crystal	symmetry	functional	remark	result
NdZr₂Rh₂NiSb₃	No. 44	ML-r²SCAN	-	mean κ_lat at 300 K with no phonon–isotope scattering (r2SCAN phonon BTE) 6.8 W/m-K
BaAc2Mn2Ni2Ge4O16	P-1	ML-r2SCAN+U and PBEsol+U	-	static dielectric constant ε0 13.6
amorphous Ta59La27Ba14 oxide	-	ML-r2SCAN+rVV10	a learned potential made the glass	Young's modulus of elasticity 75 GPa
amorphous B35O34N31 at 2.970 g/cm³	-	ML-r²SCAN	a learned potential made the glass	ε(0) 6.56